Compound; Space group; System; Functional; Remark; Result
amorphous SiO2/HfO2 with a mixed-oxide dipole layer (75% Ga, 25% Ag); -; -; ML-DFT (r2SCAN); "a learned potential made the glass; this method failed a lab check; the HfO2 is largely crystalline"; threshold voltage shift -0.33 V
Sc3RhSi3; P1; -; ML-DFT (r2SCAN); -; E_f -1.0 eV per atom
film of iridium(001) on silicon carbide (110) (zinc blende structure); -; -; ML-r2SCAN+rVV10 with HSE06 band edges; -; n-type Schottky barrier 0.9 eV
Mg2GeS4; Pnma; lithium at an interstitial site (Li_{i}), in the growth that favours it most; ML-r2SCAN with HSE06 band edges; further charges may be stable; midgap formation energy 0.5 eV
amorphous Ge34Te59Se7; -; -; ML-r2SCAN+rVV10; a learned potential made the glass; Young's modulus (Y) 22 GPa
Nb5B6; Cmmm; -; ML-r2SCAN+rVV10; -; predicted bandgap energy 0.0 eV
ScNi2; P6/mmm; -; ML-DFT (r2SCAN); -; average linear thermal expansion coefficient at 300 K 11 ppm/°C
CuZnO2; C2/m; (110) face, from the bulk band edges; ML-r2SCAN+U; -; E_vac − E_VBM 5.5 eV
monolayer MoTe2 on Bi(01-12); -; -; ML-r2SCAN+rVV10 with HSE06 band edges; this method failed a lab check; n-type Schottky barrier 0.5 eV
P213 cobalt monosilicide (110)/Pn-3m SiC2N4(110) interface; -; -; ML-r2SCAN+rVV10 with HSE06 band edges; this method failed a lab check; n-type Schottky barrier 3.1 eV
Nb2Ir2GaSb; I-42d; silicon atom occupying an antimony lattice site (Si_{Sb}); ML-r2SCAN with HSE06 band edges; further charges may be stable; trap level Et − Ev (+/0) 0.1 eV
SrCaNd2Co4; P3m1; -; ML-DFT (r2SCAN); -; modulus of elasticity in shear 16 GPa
TaPt2/diamond(110) stack; -; -; ML-r2SCAN with HSE06 band edges; this method failed a lab check; n-type Schottky barrier 4.3 eV
Tb2Zr2O5Se2; I4/mmm; hydrogen at an interstitial site (H_{i}); ML-hybrid DFT (HSE06); "further charges may be stable; 4f levels left out"; trap level Et − Ev (+/0) 1.5 eV
amorphous Zr31N54Ta15; -; -; ML-DFT (r2SCAN); a learned potential made the glass; formation energy -1.6 eV per atom
RbTlO2; R-3m; -; ML-DFT (r2SCAN); -; modulus of elasticity in shear 34 GPa